| formula | symmetry | system | theory | remark | ionization potential (IP) [eV] |
|---|---|---|---|---|---|
| Nd2SrO4(100) slab | Pnma | - | ML-DFT (r2SCAN) | 4f levels left out | 4.0 |
| TmAgTe2 | Pnnm | (010) surface | ML-r2SCAN+rVV10 | 4f levels left out | 5.4 |
| La3AlCrS7 | P63 | (10-10) surface | ML-DFT (r2SCAN) | - | 4.3 |
| Bi3YSr2O8(100) slab | Imm2 | - | ML-DFT (r2SCAN) | - | 4.5 |